A fitted model's guesses for known or invented materials (not first-principles results)

ML-DFT (r2SCAN) run on K2Pt(CO3)2 in C2/m finished: estimated band-gap deformation potential dE_g/d ln V = 0.38 eV